Surrogate-model predictions

1. orthorhombic CrB (010)/monoclinic Ir4Si5 (001) interface: ML-predicted r2SCAN+rVV10 separation work 4.7 J m⁻²
2. cubic Ac (111)/rhombohedral TlSbTe2 (0001) interface: ML-predicted r2SCAN+rVV10 (remark: this method failed a lab check: work of separation) separation work 1.3 J m⁻²
3. P42/mnm RuO2(110) on Fm-3m CsH(100): ML-predicted r2SCAN+rVV10 (remark: this method failed a lab check: work of separation) separation work 0.8 J m⁻²
4. orthorhombic GeS (100)/rhombohedral LiNbO3 (11-20) interface: ML-predicted r2SCAN+rVV10 separation work 0.3 J m⁻²
5. orthorhombic RuB2 (110)/monoclinic La2Si2O7 (011) interface: ML-predicted r2SCAN+rVV10 (remark: this method failed a lab check: work of separation) separation work 1 J m⁻²
6. hexagonal ZnO (11-20)/cubic TlCl (110) interface: ML-predicted r2SCAN+rVV10 separation work 0.6 J m⁻²
7. orthorhombic CrB (111)/tetragonal AlInAs2 (112) [zincblende (110)] interface: ML-predicted r2SCAN+rVV10 (remark: this method failed a lab check: work of separation) separation work 1.7 J m⁻²
8. hexagonal Re (0001)/orthorhombic TiGe2 (010) interface: ML-predicted r2SCAN+rVV10 separation work 3.6 J m⁻²
9. tetragonal ZnGeAs2 (110)/cubic ErAuSn (110) interface: ML-predicted r2SCAN+rVV10 separation work 1.6 J m⁻²
10. tetragonal MoO2 (101)/hexagonal WC (11-20) interface: ML-predicted r2SCAN+rVV10 separation work 4 J m⁻²
11. hexagonal Pt2Si3 (0001)/hexagonal Co (0001) interface: ML-predicted r2SCAN+rVV10 separation work 3.8 J m⁻²
12. P4/mmm CoPt(100) on Cmcm HfTe5(021): ML-predicted r2SCAN+rVV10 separation work 1.8 J m⁻²
13. hexagonal MgB2 (10-11)/trigonal BaMg2As2 (0001) interface: ML-predicted r2SCAN+rVV10 (remark: this method failed a lab check: work of separation) separation work 1 J m⁻²
14. hexagonal Pt2Si3 (0001)/orthorhombic SrZnO2 (100) interface: ML-predicted r2SCAN+rVV10 (remark: this method failed a lab check: work of separation) separation work 1.7 J m⁻²
15. orthorhombic Mo2C (010)/tetragonal NbGa3 (101) interface: ML-predicted r2SCAN+rVV10 separation work 4.1 J m⁻²
16. cubic ZnS (110)/cubic ZnTe (110) interface: ML-predicted r2SCAN+rVV10 separation work 0.2 J m⁻²
17. tetragonal NbP (101)/trigonal Ta2C (10-10) interface: ML-predicted r2SCAN+rVV10 separation work 5 J m⁻²
18. tetragonal ScPO4 (100)/tetragonal Cu2CdSnS4 (103) interface: ML-predicted r2SCAN+rVV10 separation work 0.3 J m⁻²
19. cubic ZrC (100)/monoclinic LaVO4 (010) interface: ML-predicted r2SCAN+rVV10 (remark: this method failed a lab check: work of separation) separation work 1.3 J m⁻²
20. tetragonal In (101)/rhombohedral RbPrSe2 (0001) interface: ML-predicted r2SCAN+rVV10 (remark: this method failed a lab check: work of separation) separation work 0.3 J m⁻²
21. P-6m2 WC(10-11) on R3m Sb2TeSe2(0001): ML-predicted r2SCAN+rVV10 (remark: this method failed a lab check: work of separation) separation work 1.5 J m⁻²
22. cubic LaRu2 (110)/cubic Ni3Ge (100) interface: ML-predicted r2SCAN+rVV10 separation work 4.3 J m⁻²
23. hexagonal AlN (10-10)/orthorhombic GaO2H (100) interface: ML-predicted r2SCAN+rVV10 separation work 1.6 J m⁻²
24. Mg (0001) on a molybdite-structured MoO3 (100) substrate: ML-predicted r2SCAN+rVV10 (remark: this method failed a lab check: a work of adhesion's change between two substrates) ideal work of separation (W_sep) 3.1 J m⁻²